Values estimated by a neural network for known or invented materials (not calculations):

* Nb, dilute solid solution of antimony: ML-DFT (r2SCAN) solution energy relative to the elemental solute -1.06 eV
* largely disordered CaZr on ZrO₂: ML-DFT (r2SCAN) (remark: a learned potential made the glass; this method failed a lab check) effective work function of the metal on the dielectric 3.52 eV
* Mo₂NbC₂ (R-3m): ML-DFT (r2SCAN) shear modulus of elasticity 119 GPa
* Re (P6₃/mmc), dilute solid solution of rhodium: ML-DFT (r2SCAN) solution energy relative to the elemental solute -0.47 eV
* Al0.5Ga0.5N/In0.1875Al0.8125N on Al0.9375Ga0.0625N(0001): ML-HSE06 + SOC (remark: this method failed a lab check) band offset CBM(second layer) − CBM(first layer) -0.41 eV
* (101)-oriented CuInS₂ surface (Pnma), from the bulk band edges: ML-hybrid DFT (HSE06) ionization potential 5.77 eV
* As₀.₅₁Se₀.₄₁Ta₀.₀₈ glass: ML-r²SCAN+D3 (remark: a learned potential made the glass) predicted bandgap without tail states 1.52 eV
* LaSr₃O₃Cl₃ (Pnma): ML-DFT (r2SCAN) (remark: without LO-TO splitting) highest phonon wavenumber at q = 0 (without LO–TO splitting) 524 1/cm
* (221)-oriented Co₇Ge surface (Pm-3): ML-DFT (r2SCAN) work function Φ 4.56 eV
* body-centered tetragonal In(110)/cubic CdF₂(110) interface, lattice match 3: ML-r²SCAN+rVV10 (remark: this method failed a lab check) work of separation 0.83 J/m²
* InMgLiSe₃ (Cm): ML-G0W0 with spin-orbit coupling predicted electronic band gap 3.11 eV
* Pnma BaBr2(001) on Fd-3m La2Hf2O7(110): ML-r²SCAN+rVV10 (remark: this method failed a lab check) work of separation 0.57 J/m²
* (11-1)-oriented RhCo₅Hf₆ surface (C2/m): ML-DFT (r2SCAN) work function Φ 3.61 eV
* β-(Al₀.₂₅Ga₀.₇₅)₂O₃/β-(Al₀.₆₂₅Ga₀.₃₇₅)₂O₃ interface grown on β-Ga₂O₃(001): an ML model of a dielectric-dependent hybrid + SOC (remark: this method failed a lab check) band offset VBM(first layer) − VBM(second layer) 0.21 eV
* Ti(0001)/1L-SnS₂ contact: ML-r²SCAN+rVV10 with HSE06 band edges (remark: this method failed a lab check) n-type barrier height 1.11 eV
* (210)-oriented ZnAu surface (Pnma): ML-DFT (PBEsol) work function Φ 4.75 eV
* (10-14)-oriented Al₂Mo₃W₃ surface (R32): ML-DFT (r2SCAN) γ_surf 3.22 J/m²
* Ce(001) on a ZrO₂(210) (polar orthorhombic hafnia type) substrate: ML-r²SCAN+rVV10 (remark: this method failed a lab check) work of separation 1.75 J/m²
* TaMg₂N₃ (C2/m): ML-GW (G0W0 from r²SCAN) predicted electronic band gap 2.34 eV
* GdK₈H₂Br₄Cl₅ (R-3m): ML-r²SCAN+rVV10 electron band mass 28 m_e
* Si₆Ge₄As₈Pt₃ (Cmmm), As/Pt site exchange, charge: 0: ML-DFT (r2SCAN) energy cost of swapping two nearby atoms 1.61 eV
* PtAg₃Ga₉Zn₈Ca₃ (Pnma), neutral zinc monovacancy, Zn-rich: ML-DFT (r2SCAN) formation enthalpy 0.44 eV
* Ga(010)/1L-HfSe₂ contact: ML-r²SCAN+rVV10 with HSE06 band edges (remark: this method failed a lab check) n-type barrier height 0.22 eV
* Ba4IrC3 (Pmm2): ML-DFT (r2SCAN) shear modulus of elasticity 10.2 GPa